All values below are estimates from a machine-learned model of what the named method would give, not calculations or measurements. Some random noise has been added.

In the surrogate HSE06 description of one Na atom in an interstitial position as a nearest neighbour of the W interstitial in cubic BN, the binding energy (cost of moving the two defects far apart, all species neutral) is about 3.7 eV.
The table lists the surrogate HSE06 pair stabilization energy (energy saved by combining two neutral defects into a neutral complex) for the first-neighbour pair formed by C at a site normally held by Te and the As_Te substitutional defect in CdTe (F-43m) as 0.3 eV.
The surrogate HSE06 pairwise binding energy for the Na_W substitutional defect directly beside the C_W substitutional defect in bulk 2H-WS2 (remark: all defects neutral) is 1.12 eV.
The defect-defect binding energy obtained with surrogate HSE06 for a defect pair in In2O3 (Ia-3) with a single C atom replacing O next to a single C interstitial (remark: all defects neutral) is 3.11 eV.
For P at a site normally held by N adjacent to Ca at a site normally held by Ga in wurtzite GaN, the association energy (energy released on pairing, with all species neutral) at the surrogate HSE06 level of theory is 0.1 eV.
Our surrogate HSE06 estimate of the complex binding energy (sum of the two neutral formation energies minus that of the neutral pair) for a defect pair in monolayer MoSe2 with an added Cr atom on top of the layer next to an added H atom on top of the layer is 1.02 eV.
Entry for the nearest-neighbour pair of the As_La substitutional defect and the La vacancy in La2O3: surrogate HSE06 pair binding energy (energy of the isolated neutral defects minus that of the neutral pair) = 3.52 eV.
Note on interstitial vanadium with the N vacancy as its nearest neighbour in BN (F-43m): association energy (energy released on pairing, with all species neutral) with surrogate HSE06 is 6.9 eV.
The predicted defect binding energy (pair and separate parts all uncharged, positive means bound) for a complex of Mn at an interstitial site and Si substituting for N at nearest-neighbour separation in cubic BN, using surrogate HSE06, is about 4.4 eV.
Result for a single B interstitial and a single S atom replacing As in adjacent positions in the GaAs (F-43m) lattice, surrogate HSE06 level, pair binding strength (energy by which the neutral pair lies below its separate neutral constituents): 1.54 eV.
The surrogate HSE06 value of the binding energy (cost of moving the two defects far apart, all species neutral) for one Mo atom in place of a host Ge atom in the first coordination shell of a vacancy on the Ge sublattice in rutile GeO2 is 3.8 eV.
